Machine-learning estimates, not calculations

| crystal | functional | remark | result |
|---|---|---|---|
| Ti (10-10) [P63/mmc] on top of AlF3 (10-14) [R-3c] | surrogate r²SCAN+rVV10 | this method failed a lab check: work of separation | interface separation energy 1.6 J m⁻² |
| Pnma ZrPtGe(101) on Pmmn Cu3Ge(001) | surrogate r²SCAN+rVV10 | - | interface separation energy 2.5 J m⁻² |
| KBiS2 (10-14) [R-3m] on top of CdSnAs2 (110) [I-42d] | surrogate r²SCAN+rVV10 | - | interface separation energy 0.5 J m⁻² |
| Nb3Sn (110) [Pm-3n] on top of PrMg (100) [Pm-3m] | surrogate r²SCAN+rVV10 | - | interface separation energy 2.8 J m⁻² |
| C-ended WC (0001) covered by Cd (0001) | surrogate r²SCAN+rVV10 | this method has passed no lab check, and failed one on pairs that react | work of interfacial separation per unit area 2 J m⁻² |
| Au (110) [Fm-3m] on top of C (111) [Fd-3m] | surrogate r²SCAN+rVV10 | this method failed a lab check: work of separation | interface separation energy 1.5 J m⁻² |
| Pd2Si (11-21) [P-62m] on top of NdCd (111) [Pm-3m] | surrogate r²SCAN+rVV10 | - | interface separation energy 2.6 J m⁻² |
| ScNiSb (100) [F-43m] on top of MgO (100) [Fm-3m] | surrogate r²SCAN+rVV10 | - | interface separation energy 0.9 J m⁻² |
| SrMg (110) [Pm-3m] on top of ZnAl2S4 (110) [Fd-3m] | surrogate r²SCAN+rVV10 | this method failed a lab check: work of separation | interface separation energy 1.2 J m⁻² |
| Pnma BaI2(100) on Immm Rb2PtS2(001) | surrogate r²SCAN+rVV10 | - | interface separation energy 0.3 J m⁻² |
| AgLaOS (001) [P4/nmm] on top of TlCl (100) [Pm-3m] | surrogate r²SCAN+rVV10 | - | interface separation energy 0.8 J m⁻² |
| Ti3InN (110) [Pm-3m] on top of RbTmS2 (10-14) [R-3m] | surrogate r²SCAN+rVV10 | this method failed a lab check: work of separation | interface separation energy 1.9 J m⁻² |
| CoSi2 (110) covered by Os (0001) | surrogate r²SCAN+rVV10 | this method has passed no lab check, and failed one on pairs that react | work of interfacial separation per unit area 4.5 J m⁻² |
| Fm-3m SnTe(100) on P213 RuSi(100) | surrogate r²SCAN+rVV10 | - | interface separation energy 1.8 J m⁻² |
| Hf5Te4 (100) [I4/m] on top of InTe (111) [Fm-3m] | surrogate r²SCAN+rVV10 | - | interface separation energy 0.9 J m⁻² |
| Fm-3m PmPo(100) on Fm-3m NiO(100) | surrogate r²SCAN+rVV10 | this method failed a lab check: work of separation | interface separation energy 1.1 J m⁻² |